formula, method, remark, valence band offset Ev(first layer) − Ev(second layer) [eV]
In0.5Ga0.5P/AlP on GaAs0.25P0.75(001), ML-HSE06+SOC, this method failed a lab check, 0.7
Si0.34375Ge0.65625/Si0.90625Sn0.09375 on In0.25Al0.75As(001), ML-HSE06+SOC, this method failed a lab check, 0.2
GaSb/In₀.₁₂₅Al₀.₁₂₅Ga₀.₇₅Sb heterostructure on In₀.₃₇₅Al₀.₆₂₅As(001), ML-HSE06+SOC, this method failed a lab check, 0.0
InAs₀.₄₃₇₅P₀.₅₆₂₅/In₀.₂₅Al₀.₃₇₅Ga₀.₃₇₅As heterostructure on In₀.₃₇₅Ga₀.₆₂₅As(001), ML-HSE06+SOC, this method failed a lab check, 0.1
In₀.₆₂₅Al₀.₃₇₅As₀.₅Sb₀.₅/Al₀.₄₃₇₅Ga₀.₅₆₂₅Sb heterostructure on InP(001), ML-HSE06+SOC, this method failed a lab check, -0.3
Zn0.4375Mg0.5625Te/InAs0.625P0.375 on GaSb(001), ML-HSE06+SOC, this method failed a lab check, -0.3
GaAs0.625P0.375/ZnS0.375Se0.625 on InAs(110), ML-HSE06+SOC, this method failed a lab check, 0.8
Al₀.₆₂₅Ga₀.₃₇₅As₀.₂₅Sb₀.₇₅/In₀.₉₃₇₅Al₀.₀₆₂₅As heterostructure on GaSb(001), ML-HSE06+SOC, this method failed a lab check, 0.3
AlAs0.9375P0.0625/Si0.375Ge0.625 on AlSb(001), ML-HSE06+SOC, this method failed a lab check, -0.8
In₀.₆₂₅Al₀.₃₇₅P/Ge heterostructure on Si₀.₅Ge₀.₅(001), ML-HSE06+SOC, this method failed a lab check, -1.1
Hg₀.₆₂₅Zn₀.₃₇₅Te/Cd₀.₁₂₅Mg₀.₈₇₅Te heterostructure on MgTe(001), ML-HSE06+SOC, this method failed a lab check, 0.9
In₀.₃₁₂₅Ga₀.₆₈₇₅P/Al₀.₈₇₅Ga₀.₁₂₅As₀.₇₅P₀.₂₅ heterostructure on GaAs(001), ML-HSE06+SOC, this method failed a lab check, 0.2
In0.75Al0.25As/InP on AlAs0.55Sb0.45(001), ML-HSE06+SOC, this method failed a lab check, 0.4
InP/AlAs₀.₃₁₂₅Sb₀.₆₈₇₅ heterostructure on InP(001), ML-HSE06+SOC, this method failed a lab check, -0.7
GaP/GaAs₀.₀₆₂₅P₀.₉₃₇₅ heterostructure on AlAs₀.₂₅P₀.₇₅(001), ML-HSE06+SOC, this method failed a lab check, 0.0
InP/GaAs₀.₀₆₂₅P₀.₉₃₇₅ heterostructure on Al₀.₅Ga₀.₅P(001), ML-HSE06+SOC, this method failed a lab check, 0.3
In₀.₄₃₇₅Ga₀.₅₆₂₅As/Al₀.₃₇₅Ga₀.₆₂₅P heterostructure on GaAs₀.₈₇₅P₀.₁₂₅(001), ML-HSE06+SOC, this method failed a lab check, 0.7
GaAs₀.₇₅Sb₀.₂₅/In₀.₅Al₀.₅As heterostructure on GaAs₀.₂₅₈Sb₀.₇₄₂(001), ML-HSE06+SOC, this method failed a lab check, 0.6
MgS0.125Se0.8125Te0.0625/In0.25Al0.75As on InP(001), ML-HSE06+SOC, this method failed a lab check, -1.3
GaSb/In₀.₁₂₅Al₀.₁₂₅Ga₀.₇₅Sb heterostructure on InP(001), ML-HSE06+SOC, this method failed a lab check, 0.0
AlAs0.5625P0.4375/AlAs0.1875P0.8125 on AlAs0.0625P0.9375(110), ML-HSE06+SOC, this method failed a lab check, 0.3
In0.5Al0.5As/Al0.25In0.75Sb on GaP(001), ML-HSE06+SOC, this method failed a lab check, -1.4
In₀.₀₆₂₅Al₀.₉₃₇₅P/GaP heterostructure on GaAs(001), ML-HSE06+SOC, this method failed a lab check, -0.6
In0.125Al0.875P/In0.1875Al0.4375Ga0.375As0.8125P0.1875 on Si(001), ML-HSE06+SOC, this method failed a lab check, -0.8
Si0.875Ge0.125/Si0.34375Ge0.65625 on Si(001), ML-HSE06+SOC, this method failed a lab check, -0.6
In0.125Al0.875As0.125P0.875/In0.1875Ga0.8125P0.8125Sb0.1875 on AlP(110), ML-HSE06+SOC, this method failed a lab check, -1.0
GaAs₀.₇₅Sb₀.₂₅/Si₀.₁₂₅Ge₀.₈₄₃₇₅Sn₀.₀₃₁₂₅ heterostructure on GaAs₀.₇₅P₀.₂₅(001), ML-HSE06+SOC, this method failed a lab check, -0.2
Al₀.₉₃₇₅Ga₀.₀₆₂₅As₀.₇₅P₀.₂₅/GaSb heterostructure on GaAs(001), ML-HSE06+SOC, this method failed a lab check, -1.8
Al₀.₀₆₂₅Ga₀.₉₃₇₅P/Al₀.₇₅Ga₀.₂₅P heterostructure on GaP(001), ML-HSE06+SOC, this method failed a lab check, 0.4
In0.3125Ga0.6875N/GaN on ZnO(10−10), ML-HSE06+SOC, this method failed a lab check, 0.2
Si₀.₉₀₆₂₅Sn₀.₀₉₃₇₅/Si₀.₉₀₆₂₅Ge₀.₀₉₃₇₅ heterostructure on Si₀.₁₈₇₅Ge₀.₈₁₂₅(001), ML-HSE06+SOC, this method failed a lab check, 0.1
GaAs₀.₄₃₇₅Sb₀.₅₆₂₅/In₀.₃₁₂₅Al₀.₃₇₅Ga₀.₃₁₂₅As heterostructure on GaAs(001), ML-HSE06+SOC, this method failed a lab check, 0.8